Surrogate-model predictions

compound & space group & case & method & remark & charge-state transition level (−1/0) referenced to the VBM [eV] \\
\hline
monoclinic hafnium oxide & - & W_Hf-W_Hf & estimated HSE06 & shallow levels aren't counted & 4.79 \\
3C-silicon carbide & F-43m, no. 216 & Be_Si-H_i & estimated HSE06 & shallow levels aren't counted & 0.45 \\